Output of a DFT surrogate for real and hypothetical materials

ML-r2SCAN with HSE06 band edges run on La2(TeO3)3 (space group No. 62), substitutional F on the O site (remark: further charges may be stable) finished: charge-state transition level (0/1-) referenced to the VBM = 2.53 eV
ML-DD-RSH-CAM run on Cs3AuPb4 (space group Pmmn), Tl on Pb's site (remark: further charges may be stable) finished: charge-state transition level (0/1-) referenced to the VBM = 0.51 eV
ML-HSE run on LaNiBi (space group No. 216), La vacancy defect (remark: further charges may be stable) finished: charge-state transition level (0/1-) referenced to the VBM = 0.06 eV
ML-DD-RSH-CAM run on wurtz-stannite Cu2MgSiS4, substitutional As on the S site (remark: further charges may be stable) finished: charge-state transition level (0/1-) referenced to the VBM = 1.75 eV
ML-r2SCAN+rVV10 with HSE06 band edges run on AgGaS2 (space group No. 122), substitutional Mg on the Ga site (remark: further charges may be stable) finished: charge-state transition level (0/1-) referenced to the VBM = 0.14 eV
ML-r2SCAN with HSE06 band edges run on Ga2Mo3O12 (space group No. 60), substitutional Ta on the Mo site (remark: further charges may be stable) finished: charge-state transition level (0/1-) referenced to the VBM = 1.77 eV
ML-r2SCAN+rVV10 with HSE06 band edges run on CuAs2Se (space group No. 61), substitutional Sb on the Se site (remark: further charges may be stable) finished: charge-state transition level (0/1-) referenced to the VBM = 0.27 eV
ML-DD-RSH-CAM run on YOF (space group No. 14), substitutional N on the O site (remark: further charges may be stable) finished: charge-state transition level (0/1-) referenced to the VBM = 4.08 eV